Machine-learning estimates, not calculations

| crystal | functional | remark | work of separation [J/m²] |
|---|---|---|---|
| C2/m CuAl(10-1) on P-3m1 Sm2O2S(01-11) | ML-estimated r²SCAN+rVV10 | this method failed a lab check: work of separation | 1.2 |
| Pnma TiB(101) on P63/mmc Lu(0001) | ML-estimated r²SCAN+rVV10 | - | 3.59 |
| Ir3Ge7 (100)/CoO (100) | ML-estimated r²SCAN+rVV10 | this method failed a lab check: work of separation | 0.99 |
| Ba2ZrO4 (001)/MoO3 (100) | ML-estimated r²SCAN+rVV10 | - | 0.45 |
| ScAl3 (100)/FeP2 (010) | ML-estimated r²SCAN+rVV10 | this method failed a lab check: work of separation | 2.22 |
| Pm-3m LaMg(100) on Im-3m Nb(100) | ML-estimated r²SCAN+rVV10 | - | 2.29 |
| Pm-3m CoGa(110) on P-6m2 WC(10-10) | ML-estimated r²SCAN+rVV10 | - | 3.74 |
| SrAs (10-10)/GaSb (110) | ML-estimated r²SCAN+rVV10 | - | 1.01 |
| Pnma Ni2Ge(100) on P4/mbm Nb3Si2(111) | ML-estimated r²SCAN+rVV10 | - | 3.57 |
| Sn (100) coating on Ru-terminated RuSi (111) | ML-estimated r²SCAN+rVV10 | this method has passed no lab check, and failed one on pairs that react | 2.59 |
| TiRu (110)/CsAgO (110) | ML-estimated r²SCAN+rVV10 | this method failed a lab check: work of separation | 1.36 |
| Co (0001) coating on corundum-structured Ga2O3 (0001) | ML-estimated r²SCAN+rVV10 | this method failed a lab check: a work of adhesion's change between two substrates | 1.31 |
| Cs (110)/Pd5B2 (100) | ML-estimated r²SCAN+rVV10 | - | 1.28 |
| C2/m TaTe2(20-1) on Pnma TiSi(210) | ML-estimated r²SCAN+rVV10 | - | 0.76 |
| P-6m2 MoP(10-11) on Im-3m Mo(100) | ML-estimated r²SCAN+rVV10 | - | 4.51 |
| Re (0001) coating on TaN-terminated Ta2N (11−21) | ML-estimated r²SCAN+rVV10 | this method has passed no lab check, and failed one on pairs that react | 4.67 |
| TlBiS2 (0001)/WS2 (0001) | ML-estimated r²SCAN+rVV10 | - | 0.23 |
| Ir (111)/ZnGeN2 (100) | ML-estimated r²SCAN+rVV10 | this method failed a lab check: work of separation | 2.76 |
| F-43m TmNiSb(100) on P-4m2 CdZnTe2(001) [zincblende (100)] | ML-estimated r²SCAN+rVV10 | - | 1.47 |
| MoP2 (021)/TbTe (100) | ML-estimated r²SCAN+rVV10 | - | 1.55 |
| Mn2Au (001)/PdSi (111) | ML-estimated r²SCAN+rVV10 | - | 3.22 |
| LaCd (100)/Ni3N (0001) | ML-estimated r²SCAN+rVV10 | - | 4.07 |
| Ga (001)/TiC (100) | ML-estimated r²SCAN+rVV10 | - | 1.97 |
| P63/mcm Y5Ge3(10-10) on Im-3m Cs(110) | ML-estimated r²SCAN+rVV10 | - | 0.69 |